Machine-learning estimates, not calculations

## zinc-blende ZnTe, extra Cr atom between lattice sites directly beside the Zn vacancy
ML-estimated HSE06 results
neutral-state association energy: 2.13 eV

## wurtzite GaN, Na_Ga substitution paired with a silicon atom occupying a gallium site
ML-estimated HSE06 results
energy gain upon Na_Ga(-2) + Si_Ga(+1) → Na_Ga–Si_Ga(-1): 1.12 eV

## Y3Al5O12 in Ia-3d, interstitial Se atom, q = -2, garnet
ML-estimated r2SCAN results
diffusion barrier: 1.12 eV

## InGaAs2, vacancy-assisted I on As sites (with V_As) with charge -1, ordered zinc-blende
ML-r2SCAN results
migration barrier: 2.76 eV

## low quartz (SiO2), Cu in an interstitial position adjacent to vanadium in an interstitial position
surrogate DFT-HSE06 results
association energy for (Cu_i–vanadium_i)^{2+} formed from Cu_i^{+} + vanadium_i^{+} (> 0 is attractive): -0.69 eV

## rhombohedral LaAlO3 in R-3c, Re on La's site next to Ta on Al's site
ML-HSE06 results
remark: shallow levels aren't counted
+1/0 charge-state transition energy above the VBM: 4.25 eV

## cassiterite (SnO2), complex of the H interstitial and the Mg_Sn substitutional defect at nearest-neighbour separation
ML-estimated HSE06 results
complex binding energy, Mg_Sn(-2) + H_i(+1) → Mg_Sn–H_i(-1): 1.41 eV

## ZrSiO4 in I41/amd, complex of a P_Si substitution and an extra, interstitial chromium atom
ML-HSE06 results
remark: shallow levels aren't counted
+4/+3 transition level relative to the CBM (downward): 5.09 eV

## rutile TiO2 in P42/mnm, first-neighbour pair formed by a single H interstitial and interstitial C
ML-HSE06 results
binding energy of the complex formed via C_i(-1) + H_i(0) → C_i–H_i(-1): 0.51 eV

## 2H-WSe2 in P63/mmc, F_Se-V_W pair
surrogate HSE06 results
defect-pair binding energy for F_Se(0) + v_W(-1) → F_Se–v_W(-1): 2.29 eV

## InGaZnO4 in P2/m, complex of substitutional Be on the Zn sublattice and interstitial Be, an ordered alloy
estimated HSE06 results
binding energy when E_F lies at the valence band's top: 0.17 eV

## bulk hexagonal BN, Cl_i defect next to F on the N sublattice
ML-HSE06 results
remark: shallow levels aren't counted
transition level above valence band (0/-1): 4.41 eV

## SiC, Ti_C–V_C complex with charge 0, 4H
surrogate r2SCAN results
diffusion barrier: 5.42 eV

## monoclinic HfO2, Si on the O sublattice next to W at a site normally held by Hf
ML-HSE06 results
binding energy (positive if they attract) (between neutral defects): 2.56 eV

## bixbyite Y2O3, Co_i-Na_i pair
ML-HSE06 results
binding energy of the complex formed via Co_i(-1) + Na_i(0) → Co_i–Na_i(-1): 0.29 eV

## Hf0.5Zr0.5O2 in hafnia's polar orthorhombic form, with Hf and Zr in alternate (001) planes, Al_Zr-Li_i pair
estimated HSE06 results
binding energy of the -1 complex: 0.63 eV

## monoclinic ZrO2, Al on Zr's site next to As on O's site
surrogate HSE06 results
remark: shallow levels aren't counted
transition level above valence band (+4/+2): 2.15 eV

## ZnSe, +2 state of interstitially diffusing Ti, zinc-blende
ML-predicted r2SCAN results
energy barrier for diffusion (excluding formation): 1.22 eV

## hexagonal La2O3, As substituting for O in the first coordination shell of Ge on the La sublattice
ML-HSE06 results
binding energy for As_O(+5) + Ge_La(+1) → As_O–Ge_La(+6): 1.07 eV

## rock-salt MgO, nearest-neighbour pair of a single Y atom replacing Mg and a single H interstitial
surrogate HSE06 results
remark: shallow levels aren't counted
ε(+2/0) measured down from the conduction band edge: 2.43 eV

## alpha-Al2O3 in R-3c, tin in place of one aluminum atom beside silicon in place of one aluminum atom
ML-HSE06 results
energy gain upon Si_Al(+1) + Sn_Al(-1) → Si_Al–Sn_Al(0): 0.69 eV

## beta-Ga2O3 in C2/m, Fe on Ga's site next to interstitial vanadium (V, which isn't a vacancy)
ML-predicted HSE06 results
remark: shallow levels aren't counted
transition level ε(+3/+2) measured from the VBM: 1.65 eV

## cubic ZnS, single Hf atom replacing Zn directly beside the Cl interstitial
surrogate HSE06 results
binding energy (attraction positive) for Hf_Zn(0) + Cl_i(-1) → Hf_Zn–Cl_i(-1): 0.57 eV

## α-quartz GeO2 in P3121, Si on the Ge site beside a Mg atom occupying a Ge site
estimated HSE06 results
binding energy (positive if they attract) (Mg_Ge(-2) + Si_Ge(0) → Mg_Ge–Si_Ge(-2)): 0.14 eV